## SnLa₂CuO₆ in P2₁/c
ML-G0W0 with spin-orbit coupling results
predicted energy band gap: 2.63 eV